Learned estimates of DFT results for known or invented materials (not calculations):

With ML-r2SCAN with HSE06 band edges, we obtain for a ZrPt₃/O-terminated diamond (100) Schottky junction (remark: this method failed a lab check) an n-type barrier height of 3.39 eV.
With ML-r2SCAN with HSE06 band edges, we obtain for VPt3 on AlAs(001) (remark: this method failed a lab check) an n-type barrier height of 0.97 eV.
With ML-r2SCAN with HSE06 band edges, we obtain for an Au₃Cu/AlGaN₂ (000-1) Schottky junction (remark: this method failed a lab check) an n-type barrier height of 3.17 eV.
With ML-r2SCAN with HSE06 band edges, we obtain for a Ti₃Rh₅/Ge (111) Schottky junction (remark: this method failed a lab check) an n-type barrier height of 0.60 eV.
With ML-r2SCAN with HSE06 band edges, we obtain for a TaPd₃/InGaP₂ (110) Schottky junction (remark: this method failed a lab check) an n-type barrier height of 0.82 eV.
With ML-r2SCAN with HSE06 band edges, we obtain for ScIr on 3C-SiC(001) (remark: this method failed a lab check) an n-type barrier height of 0.39 eV.
With ML-r2SCAN with HSE06 band edges, we obtain for a TaB/GaAs (100) Schottky junction (remark: this method failed a lab check) an n-type barrier height of 0.67 eV.
Calculations on TiSi2 on AlN(0001) with ML-r2SCAN with HSE06 band edges (remark: this method failed a lab check) yield an n-type barrier height of 2.68 eV.
With ML-r2SCAN with HSE06 band edges, we obtain for a ScGe/H-terminated diamond (100) Schottky junction (remark: this method failed a lab check) an n-type barrier height of 4.52 eV.
Calculations on a Sc₃In/AlN (0001) Schottky junction with ML-r2SCAN with HSE06 band edges (remark: this method failed a lab check) yield an n-type barrier height of 2.78 eV.
Calculations on CuGa2 on Cd2SeTe(110) with ML-r2SCAN with HSE06 band edges (remark: this method failed a lab check) yield an n-type barrier height of 0.00 eV.
With ML-r2SCAN with HSE06 band edges, we obtain for a PtSn₂/AlGaAs₂ (110) Schottky junction (remark: this method failed a lab check) an n-type barrier height of 1.03 eV.
Calculations on a V₃Si/c-BN (001) Schottky junction with ML-r2SCAN with HSE06 band edges (remark: this method failed a lab check) yield an n-type barrier height of 3.18 eV.
Calculations on a NbB/InP (110) Schottky junction with ML-r2SCAN with HSE06 band edges (remark: this method failed a lab check) yield an n-type barrier height of 0.36 eV.
Calculations on a ScAg₄/β-Ga₂O₃ (-201) Schottky junction with ML-r2SCAN with HSE06 band edges (remark: this method failed a lab check) yield an n-type barrier height of -0.11 eV.
Calculations on an YGa₂/AlGaAs₂ (110) Schottky junction with ML-r2SCAN with HSE06 band edges (remark: this method failed a lab check) yield an n-type barrier height of 0.78 eV.
With ML-r2SCAN with HSE06 band edges, we obtain for a BeCo/3C-SiC (100) Schottky junction (remark: this method failed a lab check) an n-type barrier height of 0.44 eV.
Calculations on a Ti₂N/4H-SiC (0001) Schottky junction with ML-r2SCAN with HSE06 band edges (remark: this method failed a lab check) yield an n-type barrier height of 1.33 eV.
With ML-r2SCAN with HSE06 band edges, we obtain for an Ag/4H-SiC (0001) Schottky junction (remark: this method failed a lab check) an n-type barrier height of 1.54 eV.
Calculations on a V₂Ga₅/Si (110) Schottky junction with ML-r2SCAN with HSE06 band edges (remark: this method failed a lab check) yield an n-type barrier height of 0.53 eV.
With ML-r2SCAN with HSE06 band edges, we obtain for a VPd₃/ZnSe (001) Schottky junction (remark: this method failed a lab check) an n-type barrier height of 1.27 eV.
With ML-r2SCAN with HSE06 band edges, we obtain for Pt3Si on α-Ga2O3(0001) (remark: this method failed a lab check) an n-type barrier height of 1.11 eV.
Calculations on a HfGa₂/diamond (111) Schottky junction with ML-r2SCAN with HSE06 band edges (remark: this method failed a lab check) yield an n-type barrier height of 3.99 eV.
Calculations on a PtGa₂/Si (111) Schottky junction with ML-r2SCAN with HSE06 band edges (remark: this method failed a lab check) yield an n-type barrier height of 0.75 eV.
Calculations on Sc5Si3 on c-BN(110) with ML-r2SCAN with HSE06 band edges (remark: this method failed a lab check) yield an n-type barrier height of 2.92 eV.
Calculations on a Zr₃Ir/AlN (10-10) Schottky junction with ML-r2SCAN with HSE06 band edges (remark: this method failed a lab check) yield an n-type barrier height of 2.57 eV.
Calculations on a TaIr/6H-SiC (0001) Schottky junction with ML-r2SCAN with HSE06 band edges (remark: this method failed a lab check) yield an n-type barrier height of 0.90 eV.
Calculations on a Ta₂C/InAlAs₂ (001) Schottky junction with ML-r2SCAN with HSE06 band edges (remark: this method failed a lab check) yield an n-type barrier height of 0.50 eV.
Calculations on a ZrAg/ZnO (0001) Schottky junction with ML-r2SCAN with HSE06 band edges (remark: this method failed a lab check) yield an n-type barrier height of -0.58 eV.
With ML-r2SCAN with HSE06 band edges, we obtain for a RhSn₂/CdS (10-10) Schottky junction (remark: this method failed a lab check) an n-type barrier height of 0.31 eV.
With ML-r2SCAN with HSE06 band edges, we obtain for Ti3Ir on AlN(10-10) (remark: this method failed a lab check) an n-type barrier height of 2.57 eV.
With ML-r2SCAN with HSE06 band edges, we obtain for a LuSi/β-Ga₂O₃ (100) Schottky junction (remark: this method failed a lab check) an n-type barrier height of 0.01 eV.